Machine-learning estimates, not calculations

We ran surrogate r2SCAN+rVV10 on Fm-3m Al(110) on P63/mmc NiSb(10-10) and found that its ideal work of separation is 1.7 J/m^2.